Machine-learning estimates, not calculations

With surrogate r²SCAN+rVV10, we obtain for a film of P4/mmm Sr2Nb5O9(001) on P-3m1 TiSe2(0001) a work of separation of 1.39 J/m².
With surrogate r²SCAN+rVV10, we obtain for a film of Pm-3m VIr3(100) on Fd-3m HfW2(100) a work of separation of 6.18 J/m².
With surrogate r²SCAN+rVV10, we obtain for a film of I4/mmm SrGa4(101) on Im-3m Li(111) a work of separation of 2.08 J/m².
With surrogate r²SCAN+rVV10, we obtain for a film of Pm-3m NdCd(110) on Cmcm ZrSi2(021) a work of separation of 2.27 J/m².
Calculations on a film of Cmcm VB(010) on I41/amd WB(112) with surrogate r²SCAN+rVV10 yield a work of separation of 5.13 J/m².
With surrogate r²SCAN+rVV10, we obtain for K-terminated KMgF3(001) covered by Au(001) (remark: this method failed a lab check: a work of adhesion's change between two substrates) a work of separation of 0.37 J/m².
Calculations on a film of Fm-3m La(110) on P42/mnm MoO2(100) with surrogate r²SCAN+rVV10 yield a work of separation of 3.02 J/m².
With surrogate r²SCAN+rVV10, we obtain for a film of Fm-3m LuS(100) on Im-3m Mo(100) a work of separation of 2.45 J/m².
With surrogate r²SCAN+rVV10, we obtain for NbB(111) covered by Ce(111) (remark: this method has passed no lab check, and failed one on pairs that react) a work of separation of 3.44 J/m².
Calculations on a film of Cmcm VB(010) on Pnnm CrB4(100) with surrogate r²SCAN+rVV10 yield a work of separation of 6.13 J/m².
Calculations on a film of C2/m TaAs2(20-1) on Pm-3m ZrRu(100) with surrogate r²SCAN+rVV10 yield a work of separation of 3.84 J/m².
With surrogate r²SCAN+rVV10, we obtain for a film of P63/mmc Hf(10-11) on P6/mmm YCo5(10-10) a work of separation of 5.01 J/m².
With surrogate r²SCAN+rVV10, we obtain for a film of Pm-3m HoRh(110) on Fm-3m ZrC(100) a work of separation of 2.52 J/m².
Calculations on Cr(110) on MoN-ended MoN(11−20) (δ-MoN structure) with surrogate r²SCAN+rVV10 (remark: this method has passed no lab check, and failed one on pairs that react) yield a work of separation of 4.02 J/m².
With surrogate r²SCAN+rVV10, we obtain for a film of R32 Ni3Se2(11-20) on Pm-3m HoHg(110) a work of separation of 2.8 J/m².
Calculations on Ti-terminated TiB2(0001) covered by AgMg(110) with surrogate r²SCAN+rVV10 (remark: this method has passed no lab check, and failed one on pairs that react) yield a work of separation of 3.2 J/m².